Estimates, from a fitted model

For each compound: ML-estimated volume per atom [Å³]; ML-estimated Debye temperature [K]
BH6ClO4 9.43, 400
MgBiO2Cl 17.30, 260